Formula  Theory  Remark  Work of separation W_sep [J/m2]
Li (110)/NiGe (011)  ML-r2SCAN+rVV10  this method failed a lab check  2.2
Li (110)/rutile-structured GeO2 (110)  ML-r2SCAN+rVV10  this method failed a lab check  2.6
CuPd (110)/MoN (10−10)  ML-r2SCAN+rVV10  this method failed a lab check  2.6
Rh (111)/Sr-terminated SrSnO3 (010)  ML-r2SCAN+rVV10  this method failed a lab check  1.0
AgMg (110)/VN (001)  ML-r2SCAN+rVV10  this method failed a lab check  1.4
Y (0001)/W2C (111)  ML-r2SCAN+rVV10  this method failed a lab check  3.6
CuZn (110)/SnO2 (110)  ML-r2SCAN+rVV10  this method failed a lab check  1.5
TiAl (101)/Hf-terminated HfB2 (0001)  ML-r2SCAN+rVV10  this method failed a lab check  4.1